formula & theory & remark & predicted Tauc gap [eV] \\
\hline
amorphous Hf82La18 oxynitride with 73% N & ML-r²SCAN with HSE06's shift & a learned potential made the glass; this method failed a lab check & 2.88 \\
a-Se$_{61}$Ta$_{30}$Si$_9$ & ML-r²SCAN with HSE06's shift & a learned potential made the glass; this method failed a lab check & 2.03 \\
amorphous La59Fe23Y18 oxynitride with 16% N & ML-r²SCAN with HSE06's shift & a learned potential made the glass; this method failed a lab check & 3.43 \\
a-Se$_{69}$As$_{17}$Ga$_{14}$ & ML-r²SCAN with HSE06's shift & a learned potential made the glass; this method failed a lab check & 1.45 \\
a-S$_{60}$Se$_{22}$Si$_{18}$ & ML-r²SCAN with HSE06's shift & a learned potential made the glass; this method failed a lab check & 2.18 \\
a-Si$_{0.74}$Y$_{0.26}$O$_{1.55}$N$_{0.21}$ & ML-r²SCAN with HSE06's shift & a learned potential made the glass; this method failed a lab check & 5.66 \\
a-Te$_{43}$Se$_{32}$Ge$_{13}$Sn$_{12}$ & ML-r²SCAN with HSE06's shift & a learned potential made the glass; this method failed a lab check & 0.68 \\
a-Se$_{68}$Nb$_{26}$Co$_6$ & ML-r²SCAN with HSE06's shift & a learned potential made the glass; this method failed a lab check & 1.65 \\
a-Y$_2$O$_3$-Ta$_2$O$_5$ (molar ratio 56:44) & ML-r²SCAN with HSE06's shift & a learned potential made the glass; this method failed a lab check & 5.02 \\
a-Ta$_2$O$_5$-HfO$_2$-La$_2$O$_3$ (molar ratio 29:55.1:15.9) & ML-r²SCAN with HSE06's shift & a learned potential made the glass; this method failed a lab check & 4.99 \\
amorphous C83Si17 oxide & ML-r²SCAN with HSE06's shift & a learned potential made the glass; this method failed a lab check & 6.85 \\
a-Al$_{0.53}$Si$_{0.47}$O$_{1.08}$N$_{0.44}$ & ML-r²SCAN with HSE06's shift & a learned potential made the glass; this method failed a lab check & 5.36 \\
amorphous Te88Zr12 oxide & ML-r²SCAN with HSE06's shift & a learned potential made the glass; this method failed a lab check & 3.59 \\
a-S$_{52}$Se$_{24}$Ge$_{15}$P$_9$ & ML-r²SCAN with HSE06's shift & a learned potential made the glass; this method failed a lab check & 2.15 \\
a-Se$_{39}$S$_{36}$Sb$_{25}$ & ML-r²SCAN with HSE06's shift & a learned potential made the glass; this method failed a lab check & 1.40 \\
amorphous Ge30Sb33S37 & ML-r²SCAN with HSE06's shift & a learned potential made the glass; this method failed a lab check & 0.52 \\
amorphous Hf74Si21La5 oxide & ML-r²SCAN with HSE06's shift & a learned potential made the glass; this method failed a lab check & 5.69 \\
a-Al$_{0.6}$B$_{0.4}$O$_{1.17}$N$_{0.22}$ & ML-r²SCAN with HSE06's shift & a learned potential made the glass; this method failed a lab check & 5.70 \\
amorphous Al43B34Si14Ba9 oxide & ML-r²SCAN with HSE06's shift & a learned potential made the glass; this method failed a lab check & 6.60 \\
a-Hf$_{0.53}$Al$_{0.26}$La$_{0.12}$Zr$_{0.09}$O$_{0.26}$N$_{1.03}$ & ML-r²SCAN with HSE06's shift & a learned potential made the glass; this method failed a lab check & 3.01 \\
amorphous Ga77Te23 & ML-r²SCAN with HSE06's shift & a learned potential made the glass; this method failed a lab check & 0.76 \\
a-SiO$_2$-HfO$_2$-Y$_2$O$_3$ (molar ratio 73.5:18.4:8.1) & ML-r²SCAN with HSE06's shift & a learned potential made the glass; this method failed a lab check & 6.33 \\
a-Ge$_{34}$As$_{34}$Se$_{26}$P$_6$ & ML-r²SCAN with HSE06's shift & a learned potential made the glass; this method failed a lab check & 0.72 \\
a-Se$_{36}$Ge$_{30}$Te$_{22}$S$_{12}$ & ML-r²SCAN with HSE06's shift & a learned potential made the glass; this method failed a lab check & 1.12 \\
a-Te$_{60}$S$_{23}$Ge$_{17}$ & ML-r²SCAN with HSE06's shift & a learned potential made the glass; this method failed a lab check & 0.75 \\
a-Al$_{0.52}$Si$_{0.3}$Y$_{0.18}$O$_{0.74}$N$_{0.61}$ & ML-r²SCAN with HSE06's shift & a learned potential made the glass; this method failed a lab check & 4.60 \\
amorphous As24Ag76 & ML-r²SCAN with HSE06's shift & a learned potential made the glass; this method failed a lab check & 1.57 \\
a-Zr$_{0.53}$Hf$_{0.25}$Al$_{0.17}$Si$_{0.05}$O$_{0.86}$N$_{0.7}$ & ML-r²SCAN with HSE06's shift & a learned potential made the glass; this method failed a lab check & 3.31 \\
a-Se$_{60}$As$_{24}$Ga$_{16}$ & ML-r²SCAN with HSE06's shift & a learned potential made the glass; this method failed a lab check & 1.52 \\
a-Si$_{0.65}$Mg$_{0.35}$O$_{0.93}$N$_{0.48}$ & ML-r²SCAN with HSE06's shift & a learned potential made the glass; this method failed a lab check & 5.24 \\
amorphous Sb35Ge24S35Te6 & ML-r²SCAN with HSE06's shift & a learned potential made the glass; this method failed a lab check & 0.58 \\
amorphous Sn40In31Mg29 oxide & ML-r²SCAN with HSE06's shift & a learned potential made the glass; this method failed a lab check & 2.52 \\